In Li$_{3}$Ti (I4/mcm) the ML-estimated second-order elastic constant C33 is 26.0 gigapascals at room temperature. Short answer: ML-estimated volume per atom of Na$_{2}$EuSi$_{4}$ is 23.5 Å³.